Rough figures, taken from calculations and perturbed at random.

Next is the Si-Li pair (Si(Hf)–Li(i)) in m-hafnium oxide, where approximate hybrid DFT (HSE06) puts the metastable (0/−1) thermodynamic transition level below the conduction band edge at 0.80 eV.
The predicted metastable (+1/0) thermodynamic transition level below the conduction band edge for Ca on Zr's site next to La on Zr's site in monoclinic ZrO2 (P21/c) (remark: the host may rearrange around Ca_Zr–La_Zr(0)), using approximate hybrid DFT (HSE06), is 4.98 eV.
The approximate hybrid DFT (HSE06) functional places the metastable (−2/−3) thermodynamic transition level below the conduction band edge for Ca on Zr's site next to N on O's site in monoclinic ZrO2 (P21/c) at about 3.08 eV.
Using approximate hybrid DFT (HSE06), we find that the metastable (+5/+4) thermodynamic transition level below the conduction band edge for the C-Sn pair (C(O)–Sn(In)) in bixbyite indium oxide (remark: C_O–Sn_In(+5) may not be converged) is 0.0 eV.
[approximate hybrid DFT (HSE06)] The metastable (0/−1) thermodynamic transition level below the conduction band edge for F on O's site next to a vacancy of Hf in HfZrO4 (Pc, an ordered alloy) (remark: the host may rearrange around F_O–v_Hf(0); F_O–v_Hf can rearrange into a lower defect) is 3.9 eV.
For a Si-site vacancy in zircon-type ZrSiO4 (remark: v_Si can rearrange into a lower defect), the approximate hybrid DFT (HSE06) metastable (−3/−4) thermodynamic transition level below the conduction band edge is about 3.81 eV.
The value we adopt for the approximate hybrid DFT (HSE06) metastable (+2/+1) thermodynamic transition level below the conduction band edge of O-site N in A-type lanthanum oxide (remark: the host may rearrange around N_O(+2)) is about 3.07 eV.
Within approximate hybrid DFT (HSE06), the metastable (+1/0) thermodynamic transition level below the conduction band edge for the S-vacancy pair (S(P)–V(P)) in indium phosphide (remark: the host may rearrange around S_P–v_P(0)) comes to about 0.74 eV.
Turning to the B-Mg pair (B(N)–Mg(B)) in hexagonal boron nitride, the approximate hybrid DFT (HSE06) metastable (−1/−2) thermodynamic transition level below the conduction band edge amounts to about 0.42 eV.
According to approximate hybrid DFT (HSE06), the metastable (−2/−3) thermodynamic transition level below the conduction band edge for the Ca-Ca pair (Ca(Zr)–Ca(Zr)) in monoclinic zirconia (remark: the host may rearrange around Ca_Zr–Ca_Zr(-2)) equals 2.79 eV.
In this work, the metastable (+1/0) thermodynamic transition level below the conduction band edge for the Al-N pair (Al(Zr)–N(O)) in monoclinic HZO (Pc, ordered alloy structure) at the approximate hybrid DFT (HSE06) level is 2.8 eV.
With the approximate hybrid DFT (HSE06) functional, the metastable (−2/−3) thermodynamic transition level below the conduction band edge for the Zn-vacancy pair (Zn(Ga)–V(In)) in monoclinic IGZO (P2/m, ordered alloy structure) (remark: Zn_Ga–v_In can rearrange into a lower defect) works out to about 1.4 eV.
For the B-Li pair (B(Si)–Li(i)) in quartz (silica) (P3_221) (remark: the host may rearrange around B_Si–Li_i(-2); some electrons of B_Si–Li_i(-2) may be the host's own; B_Si–Li_i(-2) may not be converged), we find the approximate hybrid DFT (HSE06) metastable (−1/−2) thermodynamic transition level below the conduction band edge to be 1.03 eV.
Evaluating the metastable (+1/0) thermodynamic transition level below the conduction band edge for the Nb-N pair (Nb(Hf)–N(i)) in monoclinic hafnium oxide (P2_1/c) (remark: Nb_Hf–N_i can rearrange into a lower defect) with approximate hybrid DFT (HSE06) gives about 3.51 eV.
Estimated metastable (−1/−2) thermodynamic transition level below the conduction band edge for the B-F pair (B(Si)–F(O)) in hafnon (hafnium silicate) (approximate hybrid DFT (HSE06)): about 1.78 eV.
Density functional theory with approximate hybrid DFT (HSE06) puts the metastable (+7/+6) thermodynamic transition level below the conduction band edge for the C-Ge pair (C(O)–Ge(In)) in bixbyite indium oxide (remark: the host may rearrange around C_O–Ge_In(+7); C_O–Ge_In(+7) may not be converged) at about 1.50 eV.
In this work, the metastable (+1/0) thermodynamic transition level below the conduction band edge for Sr on Hf's site next to Ta on Hf's site in HfZrO4 (Pc, an ordered alloy) (remark: the host may rearrange around Sr_Hf–Ta_Hf(+1)) at the approximate hybrid DFT (HSE06) level is about 4.56 eV.
